Please note that all values here are machine-learned estimates of the indicated method's results, not actual calculations or measurements. Some random noise has been added.

Modelling Au (111) bonded to Re-ended ReB₂ (0001) (rhenium diboride type) with a sheet density of 2.0e14 Cl atoms per cm² in between (remark: this method has passed no lab check, and failed one on pairs that react) with ML-predicted r2SCAN+rVV10, one finds that the interfacial work of separation (both surfaces relaxed, impurity retained by the one that binds it more strongly) is 1.6 J m-2.
Evaluating the binding energy E<sub>b</sub> (positive means attraction) for neutral defects for the iron-scandium pair (Fe<sub>i</sub>–Sc<sub>In</sub>) in ZB indium phosphide with ML-predicted HSE06 gives about 0.5 eV.
The ML-predicted r²SCAN value of the segregation energy (dopant energy at the best interface site minus that inside the semiconductor) for the Mn_i defect at an interface site in the YSe (relaxed from COD 1538958)/Si (001) stack (remark: an idealized interface) is -1.8 eV.
The ML-predicted HSE06 data give the binding energy Eb (neutral defects, energy released on pairing) for a S interstitial next to a Ti interstitial (S_i–Ti_i) in MgO (Fm-3m) as 6.3 eV.
According to ML-predicted r2SCAN+rVV10, the relaxed work of adhesion for Mo₂N (100) (anti-anatase type) coated with In (101), with Cl at an areal density of 8.9 nm^-2 at the boundary (remark: this method has passed no lab check, and failed one on pairs that react) equals 0.6 J m-2.
Density functional theory with ML-predicted HSE06 puts the binding energy (positive if they attract) (between neutral defects) for interstitial Na next to interstitial Zn in ZnTe (F-43m) at 0.7 eV.
The binding energy (positive if they attract) (between neutral defects) that ML-predicted HSE06 assigns to Te on Se's site next to interstitial Ru in 2H-WSe2 (P63/mmc) is about 0.26 eV.
Based on ML-predicted HSE06, the total cluster binding energy for the dopant-decorated vacancy InN3V in Si (remark: all defects neutral) is estimated at 8.1 eV.
The table lists the ML-predicted r²SCAN interface segregation energy for one N atom in an interstitial position at the interface between ZrB₁₂ (relaxed from COD 8100741) and Si (110) (remark: an idealized interface) as about -1.81 eV.
Our ML-predicted HSE06 estimate of the binding energy (positive if they attract) (between neutral defects) for a pair made of a substitutional Li impurity and a Zr interstitial defect in silicon (Si) is about 3.17 eV.
ML-predicted HSE06 E<sub>b</sub> (neutral pair from neutral constituents, positive if bound) for substitutional Sb on the O site adjacent to an interstitial Pt atom in alpha-quartz SiO<sub>2</sub> (P3<sub>2</sub>21, trigonal): 5.7 eV.
